Calculated results with some random noise added

| Compound | Space group | Case | Theory | Result |
|---|---|---|---|---|
| low quartz (SiO2) | - | S_O-V_O complex | approximate HSE06 | association energy for S_O(0) + v_O(-1) → S_O–v_O(-1) 0.83 eV |
| wurtzite AlN | P63mc | Ga_Al-Zn_Al pair | approximate HSE06 | binding energy (positive if they attract) (Ga_Al(0) + Zn_Al(-1) → Ga_Al–Zn_Al(-1)) 0.19 eV |
| wurtzite GaN | P63mc | first-neighbour pair formed by Mg substituting for Ga and one Zn atom in place of a host Ga atom | approximate HSE06 | binding energy (positive if they attract) (Mg_Ga(-1) + Zn_Ga(-1) → Mg_Ga–Zn_Ga(-2)) -0.51 eV |
| alpha-Al2O3 | - | complex of a C_O substitution and Zn substituting for Al | approximate HSE06 | energy gain upon C_O(+3) + Zn_Al(-1) → C_O–Zn_Al(+2) 2.13 eV |